Rough figures, taken from calculations and perturbed at random

| Crystal | Symmetry | Case | Method | Result |
|---|---|---|---|---|
| baddeleyite-type hafnium oxide | - | pair made of magnesium on the hafnium site and a missing oxygen atom (Mg_Hf–v_O) | approximate hybrid DFT (HSE06) | transition level above valence band (-1/-2) 4.71 eV |
| 4H-silicon carbide | P63mc | pair made of phosphorus on the silicon site and a native carbon interstitial (P_Si–C_i) | approximate hybrid DFT (HSE06) | transition level above valence band (0/-1) 1.99 eV |
| alpha-Al2O3 | R-3c | C on O's site next to Ge on Al's site | approximate hybrid DFT (HSE06) | transition level above valence band (+1/0) 2.36 eV |